Estimates for ideal, clean interfaces

cubic LuPd(100) grown on monoclinic CuAl(11-2) by ML-r2SCAN+rVV10 => ideal work of separation 3.02 J/m^2
C49 ZrSi2(001) grown on tetragonal MoO2(100) by ML-r2SCAN+rVV10 => ideal work of separation 1.79 J/m^2
F-43m ZnSe(110) on P21/m HfSe3(101) by ML-r2SCAN+rVV10 => ideal work of separation 0.27 J/m^2
Sr(111) on YAlO3(001) (orthorhombic perovskite structure) by ML-r2SCAN+rVV10 (remark: this method failed a lab check: a work of adhesion's change between two substrates) => ideal work of separation 0.99 J/m^2
3C-Ag(110) grown on orthorhombic RuGa2(010) by ML-r2SCAN+rVV10 (remark: this method failed a lab check: work of separation) => ideal work of separation 2.72 J/m^2
cubic BaMoO3(100) grown on trigonal CaMg2Sb2(0001) by ML-r2SCAN+rVV10 (remark: this method failed a lab check: work of separation) => ideal work of separation 1.46 J/m^2
tetragonal MoSi2(110) grown on rhombohedral Ni3S2(01-12) by ML-r2SCAN+rVV10 => ideal work of separation 3.23 J/m^2
rhombohedral B6As(0001) grown on monoclinic V2O5(001) by ML-r2SCAN+rVV10 => ideal work of separation 1.92 J/m^2
orthorhombic Ni2Si(001) grown on hexagonal Re(0001) by ML-r2SCAN+rVV10 => ideal work of separation 4.69 J/m^2
hexagonal LiPd(0001) grown on orthorhombic NiSi(001) by ML-r2SCAN+rVV10 => ideal work of separation 3.27 J/m^2
Fd-3m LuRh2(110) on Fd-3m LiGa(110) by ML-r2SCAN+rVV10 => ideal work of separation 2.85 J/m^2
tetragonal Ba2CaWO6(110) grown on tetragonal ScPO4(110) by ML-r2SCAN+rVV10 => ideal work of separation 1.03 J/m^2